# Estimates from a network trained on simulations for real and hypothetical materials

| Compound | Symmetry | Method | Remark | Result |
|---|---|---|---|---|
| CaInV2Si2S2 | Pmmn | ML-r2SCAN meta-GGA | - | predicted band gap 0.0 eV |
| amorphous Zr$_{0.5}$Sc$_{0.5}$O$_{1.5}$N$_{0.17}$–Si interface | - | ML-r2SCAN with hybrid band edges | a learned potential made the glass; this method failed a lab check | electron barrier 1.1 eV |
| amorphous Sb59Ta41 oxynitride with 20% N | - | an ML model of a learned potential | - | density 5.9 g/cm³ |
| Pt(001) on YF3(001) (β-YF3 structure) | - | ML-r2SCAN+rVV10 with HSE06 band edges | - | electron barrier 5.4 eV |